Surrogate-model predictions

Q: What does ML-DFT-r2SCAN give for a-Ni0.65Si0.2O0.15 (remark: a learned potential made the glass; the modulus is about 15% above a fully relaxed glass's)?
A: The Young modulus is 118 GPa.